Estimates for ideal, clean interfaces

| crystal | functional | work per unit area to separate the interface into two free surfaces [J m-2] |
|---|---|---|
| P63/mmc SrIn2P2(10-10) on F-43m ZnTe(110) | estimated r2SCAN+rVV10 | 0.61 |